Machine-learning estimates, not calculations

Calculations on Cmmm Ta5B6(010) on Pm-3m NbIr3(110) with ML-r2SCAN+rVV10 yield a work of separation (WoS) of 6.05 J m-2.

With ML-r2SCAN+rVV10, we obtain for I4/mmm CaO2(001) on Pm-3m Ca3PN(100) a work of separation (WoS) of 1.75 J m-2.

Calculations on P-3m1 Ta2C(0001) on P21/c SrBiO3(011) with ML-r2SCAN+rVV10 (remark: this method failed a lab check: work of separation) yield a work of separation (WoS) of 3.8 J m-2.

Calculations on I41/amd Sn(101) on P-6m2 MoP(0001) with ML-r2SCAN+rVV10 yield a work of separation (WoS) of 4.04 J m-2.

With ML-r2SCAN+rVV10, we obtain for the CaO (001)/Nb (110) interface (remark: this method failed a lab check: a work of adhesion's change between two substrates) an interfacial cleavage energy of 1.13 J m-2.

With ML-r2SCAN+rVV10, we obtain for hexagonal Zr5Al3C (10-10) on tetragonal FePt (001) a work of separation (WoS) of 4.62 J m-2.

Calculations on cubic FeSi (100) on hexagonal BeO (10-10) with ML-r2SCAN+rVV10 yield a work of separation (WoS) of 1.22 J m-2.

With ML-r2SCAN+rVV10, we obtain for trigonal CaCd2As2 (0001) on hexagonal K3P (0001) a work of separation (WoS) of 0.77 J m-2.

Calculations on the PbWO4 (001)/Y (0001) interface with ML-r2SCAN+rVV10 (remark: this method failed a lab check: a work of adhesion's change between two substrates) yield an interfacial cleavage energy of 2.09 J m-2.

With ML-r2SCAN+rVV10, we obtain for tetragonal HfSiS (001) on hexagonal Nb3Te4 (10-10) a work of separation (WoS) of 1.07 J m-2.

With ML-r2SCAN+rVV10, we obtain for the MoO2 (100)/Ga (010) interface (remark: this method has passed no lab check, and failed one on pairs that react) an interfacial cleavage energy of 1.37 J m-2.

Calculations on anti-ThCr2Si2-type Gd2BiO2 (103) on hexagonal Sc2O2S (0001) with ML-r2SCAN+rVV10 (remark: this method failed a lab check: work of separation) yield a work of separation (WoS) of 0.96 J m-2.

Calculations on orthorhombic LaOS (110) on trigonal PtS2 (0001) with ML-r2SCAN+rVV10 yield a work of separation (WoS) of 0.51 J m-2.

Calculations on C15 ScNi2 (110) on tetragonal Nb5Si3 (110) with ML-r2SCAN+rVV10 yield a work of separation (WoS) of 4.49 J m-2.

Calculations on hexagonal TaB2 (10-11) on monoclinic MgWO4 (010) with ML-r2SCAN+rVV10 (remark: this method failed a lab check: work of separation) yield a work of separation (WoS) of 0.56 J m-2.

With ML-r2SCAN+rVV10, we obtain for the GaN (10−10)/Sc (0001) interface (remark: this method failed its lab check) an interfacial cleavage energy of 3.14 J m-2.